Estimated by a model fitted to DFT

{"formula": "ScGe(010) on Nb(110)", "xc": "ML-predicted r²SCAN+rVV10", "work of separation (WoS) [J/m2]": 2.72}